Rough figures, taken from calculations and perturbed at random.

Our approximate r2SCAN+rVV10 estimate of the work of separation without relaxation for monolayer PtSe2 on TiTe2 is 0.6 J/m².
The metastable transition level ε(+/2+) measured from the VBM that approximate HSE06 assigns to an yttrium–oxygen divacancy (VY–VO) in bixbyite yttrium(III) oxide (remark: the host may rearrange around v_O–v_Y(+2)) is about 1.66 eV.
For a MoSi$_2$N$_4$/WTeSe van der Waals heterostructure, the conduction band offset E$_c$(MoSi$_2$N$_4$) − E$_c$(WTeSe) expected from approximate r2SCAN+rVV10 with HSE06 band edges is 0.08 eV.
With approximate r2SCAN, the solute segregation energy ΔE$_{seg}$ referenced to a bulk-like site in Si for Tl substituting for Ge or Si at the Si$_{0.5}$Ge$_{0.5}$/Si(110) heterointerface (0.6×10¹⁴ per cm²) (remark: the alloy is an ordered stand-in) is -0.10 eV.
The approximate r2SCAN functional places the migration barrier along [1 $\bar{1}$ 1] for He migration by the interstitial mechanism in Y3Al5O12 (Ia-3d, garnet, charge 0) at 1.24 eV.
Question: For HfS3 on MoSTe (remark: unreliable, as it has next to no gap), what is the conduction band offset E$_c$(HfS$_3$) − E$_c$(MoSTe) in approximate r2SCAN+rVV10 with HSE06 band edges? Answer: -0.98 eV.
For P in place of N at the interface of Al0.25Ga0.75N on GaN(0001) (2.85×10¹⁴ per cm²), approximate HSE06 gives the interface segregation energy with respect to a bulk-like site in GaN as about -0.04 eV.
The entry for the C_Si defect at film site 7 of Si/a-Ti$_{0.62}$Si$_{0.38}$ interface sample 1 (coordination environment: 7 Ti, 2 Si) records the approximate HSE06 with spin–orbit coupling dopant segregation energy referenced to the bulk as 0.01 eV.
For a system consisting of Ba on Hf's site next to Sn on Hf's site in monoclinic HfO2 (P21/c), the approximate r2SCAN metastable transition level ε(3−/2−) measured from the VBM is 4.52 eV.
We report the approximate r2SCAN impurity-vacancy binding energy (positive for attraction) for ruthenium-vacancy-assisted migration of ruthenium-site silicon in hcp elemental ruthenium as 0.28 eV.
Checked the approximate HSE06 pair binding energy (isolated defects minus complex) for C$_{\mathrm{O}}^{2+}$ + H$_{\mathrm{i}}^{+}$ → (C$_{\mathrm{O}}$–H$_{\mathrm{i}}$)$^{3+}$ for the hydrogen-carbon pair (H$_{\mathrm{i}}$–C$_{\mathrm{O}}$) in c-indium sesquioxide (remark: the host may rearrange around C_O–H_i(+3)) and got -0.22 eV.
